compound  space group  system  theory  result
tetragonal Mn2Se4Si  I-4  -  ML-r²SCAN+rVV10 shifted to the HSE06 gap  ordinary refractive index at 589 nm 2.60
Pd5Cu2Au  Immm  -  ML-r2SCAN  estimated E_g^SOC 0.00 eV
triclinic Cu2MgO4  P-1  -  ML-r²SCAN+U  vibrational free energy F_vib at T = 600 K -30 meV/atom
monoclinic MnSnTe4  P2/m  -  ML-r²SCAN+rVV10  ρλ figure of merit along the worst transport axis 39.7 ×10⁻¹⁶ Ω m²
monoclinic C16H14Cl2Sb2O2  P21/c  -  ML-r²SCAN+rVV10 shifted to the HSE06 gap  Δn(589 nm) 0.31
CeRhBi  F-43m  at 300 K  ML-r²SCAN+rVV10  50% thermal conductivity accumulation frequency 49.6 cm^-1
film of Co2FeSi (100) on BaSe3 (100)  -  -  ML-r²SCAN+rVV10  shortest interatomic distance across the interface 2.31 Å
SrIn9Ga  P2/m  -  ML-PBEsol  calculated density 6.73 g/cm³
ZrNiSi  P4/nmm  -  ML-r2SCAN  average interband ε₂ between 800 and 2500 nm 33.8
orthorhombic Cu2GeS4Sr  Pmn21  -  ML-r2SCAN  ferromagnetic stabilization energy relative to the lowest competing magnetic order -4 meV per magnetic atom
LaF3  Pm-3m  -  ML-HSE06  optical polarizability 4.98 Å³ per formula unit
tetragonal HgMg2Mn3Se6  P4/nnc  -  ML-r2SCAN  hole Fröhlich coupling constant 1.68